Machine-learning estimates, not calculations

ML-predicted HSE06 run on baddeleyite-type HfO2, tin-carbon pair (Sn_Hf–C_Hf) finished: binding energy of the complex (C_Hf^{+1} + Sn_Hf^{0} -> (C_Hf-Sn_Hf)^{+1}, positive if bound) = 0.46 eV
surrogate HSE06 run on diamond cubic Si, titanium-silver pair (Ti_Si–Ag_Si) finished: binding energy of the complex (neutral defects, positive if bound) = 0.71 eV